Estimates for ideal, clean interfaces

{"compound": "neodymium orthoborate (101) with a RbHoSe2 (0001) overlayer", "method": "estimated r²SCAN+rVV10", "work of interfacial separation [J/m²]": 0.29}
{"compound": "thorium dioxide (110) with a TiTc (100) overlayer", "method": "estimated r²SCAN+rVV10", "remark": "this method failed a lab check: work of separation", "work of interfacial separation [J/m²]": 1.67}
{"compound": "gallium (010)/osmium dioxide (110) interface", "method": "estimated r²SCAN+rVV10", "remark": "this method has passed no lab check, and failed one on pairs that react", "work of separation (WoS) [J/m²]": 2.39}
{"compound": "TmIn3 (110) with an osmium (0001) overlayer", "method": "estimated r²SCAN+rVV10", "work of interfacial separation [J/m²]": 3.07}
{"compound": "Fd-3m MgCu2(111) on Pnma MgB4(100)", "method": "estimated r²SCAN+rVV10", "remark": "this method failed a lab check: work of separation", "work of interfacial separation [J/m²]": 2.09}
{"compound": "Ba2ZnN2 (101) with a rhodium (110) overlayer", "method": "estimated r²SCAN+rVV10", "remark": "this method failed a lab check: work of separation", "work of interfacial separation [J/m²]": 2}
{"compound": "I4/mmm NbGa3(112) on Fm-3m ZrB12(100)", "method": "estimated r²SCAN+rVV10", "work of interfacial separation [J/m²]": 3.26}
{"compound": "lanthanum lutetium oxide (100) with a LaPb3 (110) overlayer", "method": "estimated r²SCAN+rVV10", "remark": "this method failed a lab check: work of separation", "work of interfacial separation [J/m²]": 1.11}
{"compound": "YIr2 (100) with a trinickel diselenide (10-11) overlayer", "method": "estimated r²SCAN+rVV10", "work of interfacial separation [J/m²]": 2.26}
{"compound": "Zr3AlN (021) with a Cu3Au (100) overlayer", "method": "estimated r²SCAN+rVV10", "work of interfacial separation [J/m²]": 3.77}
{"compound": "beryllium fluoride (10-11) with a selenium (10-10) overlayer", "method": "estimated r²SCAN+rVV10", "work of interfacial separation [J/m²]": 0.25}
{"compound": "potassium aurate (011) with a TiRu (110) overlayer", "method": "estimated r²SCAN+rVV10", "remark": "this method failed a lab check: work of separation", "work of interfacial separation [J/m²]": 4.12}
{"compound": "disilicon dinitride oxide (110) with a Pd3B (001) overlayer", "method": "estimated r²SCAN+rVV10", "remark": "this method failed a lab check: work of separation", "work of interfacial separation [J/m²]": 1.91}
{"compound": "titanium dioxide (100) [P4_2/mnm] with a titanium trialuminide (101) overlayer", "method": "estimated r²SCAN+rVV10", "remark": "this method failed a lab check: work of separation", "work of interfacial separation [J/m²]": 2.39}
{"compound": "NbGa3 (101) with a platinum manganese (110) overlayer", "method": "estimated r²SCAN+rVV10", "work of interfacial separation [J/m²]": 3.38}
{"compound": "Mo3Ge (110) with an α-W (110) overlayer", "method": "estimated r²SCAN+rVV10", "work of interfacial separation [J/m²]": 5.28}
{"compound": "niobium (111) with a LaCd (100) overlayer", "method": "estimated r²SCAN+rVV10", "work of interfacial separation [J/m²]": 2.74}
{"compound": "dinickel silicide (001) with a divanadium carbide (110) overlayer", "method": "estimated r²SCAN+rVV10", "work of interfacial separation [J/m²]": 5.37}
{"compound": "antimony (0001) with a vanadium dihydride (111) overlayer", "method": "estimated r²SCAN+rVV10", "work of interfacial separation [J/m²]": 0.59}
{"compound": "yttrium scandate (100) with a magnesium germanium nitride (010) overlayer", "method": "estimated r²SCAN+rVV10", "work of interfacial separation [J/m²]": 1.69}
{"compound": "Fm-3m La(100) on P-6m2 WC(11-20)", "method": "estimated r²SCAN+rVV10", "work of interfacial separation [J/m²]": 3.32}
{"compound": "barium molybdate (112) with a pentatitanium trisilicide (10-10) overlayer", "method": "estimated r²SCAN+rVV10", "remark": "this method failed a lab check: work of separation", "work of interfacial separation [J/m²]": 2.02}
{"compound": "SRO (010) with a ZrW2 (110) overlayer", "method": "estimated r²SCAN+rVV10", "work of interfacial separation [J/m²]": 4.77}
{"compound": "V3Sb (100) with an ytterbium disilicide (11-20) overlayer", "method": "estimated r²SCAN+rVV10", "work of interfacial separation [J/m²]": 2.73}